Task: estimate the ML-r2SCAN+rVV10 result for amorphous As27Se54Te10S9 (remark: a learned potential made the glass).
Answer: Young's modulus E 14.7 GPa

Task: estimate the ML-r2SCAN+rVV10 with HSE06 band edges result for a Hf (101̄1) contact to BiOF (001) (remark: this method failed a lab check).
Answer: n-SBH 0.97 eV

Task: estimate the ML-r2SCAN+rVV10 result for Ba5LaSbSe5 (R-3m).
Answer: low-frequency dielectric constant 16.2

Task: estimate the ML-r2SCAN result for monoclinic PbNbF₆ (C2/m, no. 12).
Answer: bulk modulus 31.8 GPa